These calculated values have been blurred a little, so none is exact.

If approximate r2SCAN meta-GGA is used for a substitutional Cd impurity (Al or Ga site) at the AlAs/GaAs(001) interface (1.56×10¹⁴/cm²), the resulting ΔE_seg (AlAs bulk → interface) is -0.10 eV.
Applied to F_i at the In0.5Al0.5As/InP(001) heterointerface (1.43×10¹⁴/cm²), approximate HSE06 hybrid DFT gives the ΔE_seg (InP bulk → interface) as -0.67 eV.
Using approximate r2SCAN meta-GGA, we find that the ΔE_seg (Si0.5Ge0.5 bulk → interface) for S_Ge or S_Si at the Si0.5Ge0.5/Ge(001) heterointerface (1.55×10¹⁴/cm²) (remark: the alloy is an ordered stand-in) is 0.0 eV.
The approximate r2SCAN meta-GGA value of the interface segregation energy E_seg with respect to bulk Si for the Ge/Si(110) heterostructure with an interfacial Ge or Si atom replaced by Pb (1.59×10¹⁴/cm²) is about 0.0 eV.
Approximate HSE06 hybrid DFT predicts the ΔE_seg (In0.5Ga0.5As bulk → interface) for Bi_As at the In0.5Al0.5As/In0.5Ga0.5As(001) interface (1.44×10¹⁴/cm²) to be about 0.05 eV.
What does approximate r2SCAN meta-GGA give for the ΔE_seg (Si0.5Ge0.5 bulk → interface) of Sn_Ge or Sn_Si at the Si0.5Ge0.5/Ge(001) heterointerface (0.78×10¹⁴/cm²) (remark: the alloy is an ordered stand-in)? 0.0 eV.
The approximate r2SCAN meta-GGA functional places the interface segregation energy E_seg with respect to bulk Si for the Si0.75Ge0.25/Si(110) heterojunction with Cl incorporated interstitially at the interface (1.19×10¹⁴/cm²) (remark: the alloy is an ordered stand-in) at about -0.05 eV.
For the interface segregation energy E_seg with respect to bulk Ge for Cu as an interstitial at the interface of Ge on Si(111) (1.95×10¹⁴ per cm²) (remark: another sort of site lies lower), the approximate r2SCAN meta-GGA value is about -0.6 eV.
The predicted ΔE_seg (In0.5Ga0.5P bulk → interface) for S_P at the In0.5Al0.5P/In0.5Ga0.5P(001) interface (0.78×10¹⁴/cm²), using approximate r2SCAN meta-GGA, is 0.0 eV.
For a system consisting of Te in place of As at the interface of In0.5Al0.5As on In0.5Ga0.5As(001) (1.44×10¹⁴ per cm²), the approximate r2SCAN meta-GGA ΔE_seg (In0.5Al0.5As bulk → interface) is -0.20 eV.
The approximate HSE06 hybrid DFT value of the ΔE_seg (GaAs bulk → interface) for a substitutional Be impurity (Al or Ga site) at the Al0.5Ga0.5As/GaAs(001) interface (1.56×10¹⁴/cm²) is 0.0 eV.
Going by approximate HSE06 hybrid DFT, the ΔE_seg (GaAs bulk → interface) for a substitutional In impurity (Al or Ga site) at the AlAs/GaAs(001) interface (1.56×10¹⁴/cm²) should be -0.01 eV.
The predicted ΔE_seg (In0.5Ga0.5As bulk → interface) for B substituting for Al, Ga or In at the In0.5Al0.5As/In0.5Ga0.5As(001) interface (1.44×10¹⁴/cm²), using approximate r2SCAN meta-GGA, is about 0.05 eV.
With exchange and correlation described by approximate HSE06 hybrid DFT, the interface segregation energy E_seg with respect to bulk Si for the O interstitial at the interface between Ge and the Si(001) substrate (1.69×10¹⁴/cm²) (remark: a nearly equal site gives another shift) is about -0.12 eV.
At the approximate r2SCAN meta-GGA level, the ΔE_seg (In0.5Al0.5As bulk → interface) for B substituting for Al, Ga or In at the In0.5Al0.5As/In0.5Ga0.5As(001) interface (0.72×10¹⁴/cm²) is about -0.1 eV.
